Values estimated by a neural network for known or invented materials

orthorhombic Sr₂PtAg (010) surface [Amm2, No. 38] by ML-LDA -> surface energy 0.65 J/m²
Ga₂₂Te₇₈ glass by ML-HSE06 (remark: a learned potential made the glass) -> estimated gap without tail states 1.28 eV
monoclinic La₅PTe₅ [C2/m, No. 12] by ML-r2SCAN+rVV10 -> plasma frequency 2.76 eV
monoclinic Sr₈Ca₇CrO₁₆ [Cm, No. 8] by ML-r2SCAN and r2SCAN+rVV10 -> static permittivity 16.2
tetragonal Rh₃Al₂Ga [P4/mmm, No. 123] by ML-r2SCAN+rVV10 -> bulk modulus 219 GPa
monoclinic NiPdGa₆ [C2/m, No. 12] by ML-r2SCAN -> plasma frequency 5.70 eV
tetragonal Cd₁₄B₂Te₇SO₉ [I4̄2d, No. 122] by ML-r2SCAN -> static permittivity 12.4
BeSi₄H₂O₄(H₂O)₂ in bilayer form by ML-r2SCAN+rVV10 (remark: this method failed a lab check) -> work of separation 0.185 J/m²
amorphous In64Zn22Sn8Ga6 oxide by ML-r2SCAN+rVV10 (remark: a learned potential made the glass) -> formation energy -1.75 eV/atom
orthorhombic La₂Zr₃NiC₁₉ [Pmma, No. 51] by ML-r2SCAN -> plasma frequency 4.06 eV
monoclinic SrPd₃Au₉ [C2/m, No. 12], neutral Au monovacancy (V_Au), gold chemical potential at its upper limit by ML-r2SCAN -> defect formation energy 0.67 eV
rhombohedral CaSnO₃(0001) covered by cubic Ta(110) by ML-r2SCAN+rVV10 (remark: this method failed a lab check) -> work of separation 1.46 J/m²
largely disordered CrSr electrode on amorphous Al₂O₃ by ML-r2SCAN (remark: a learned potential made the glass; this method failed a lab check) -> effective work function 3.22 eV
trigonal CoHg₂ [P3̄m1, No. 164] by ML-PBEsol -> bulk modulus 72 GPa
monoclinic BaGa₂Ti₂S₈ [P2₁/c, No. 14], native S interstitial (Sᵢ), in the growth regime where the defect forms most readily by ML-r2SCAN with HSE06 band edges (remark: further charges may be stable) -> formation energy with Fermi level in mid gap 0.67 eV
Sb2Se2S [R-3m], Se on Sb's site, in the growth that favours it most by ML-r2SCAN with HSE06 band edges (remark: further charges may be stable) -> formation energy with Fermi level in mid gap 0.85 eV
Ga₀.₁₂₅In₀.₈₇₅P–AlP₀.₁₈₇₅As₀.₈₁₂₅ heterointerface, pseudomorphic on InP(001) by ML-HSE06 + spin-orbit coupling (remark: this method failed a lab check) -> electron barrier from the first layer into the second 0.22 eV
monoclinic CaLiBrCl₂ [P2₁/m, No. 11] by ML-r2SCAN+rVV10 -> hole mass 2.64 m_e
Ge/amorphous HoN₀.₃₉O₀.₉₁ interface by ML-r2SCAN with hybrid band edges (remark: a learned potential made the glass; this method failed a lab check; 4f levels left out) -> electron barrier 1.74 eV
tetragonal Mo₂AuPt₅ [P4/mmm, No. 123] by ML-r2SCAN -> energy of formation -0.20 eV per atom
Cs4Te6Mo6H2W [P4/mnc] by ML-r2SCAN+rVV10 -> estimated band gap 0.00 eV
Sc₀.₄₄Sr₀.₄₃Ti₀.₁₃O₁.₃₅ glass by ML-HSE06 (remark: a learned potential made the glass) -> estimated gap with tail states 4.61 eV
tetragonal BaMg₂InGa (110) surface [I4mm, No. 107] by an ML model of the study of adsorption in HSE06 (starting from r2SCAN's structures) -> adsorption energy of H by HSE06 -0.33 eV
amorphous Al0.9Be0.1O1.45 on monolayer MoS2 by ML-r2SCAN with hybrid band edges (remark: a learned potential made the glass; this method failed a lab check) -> electron barrier 2.36 eV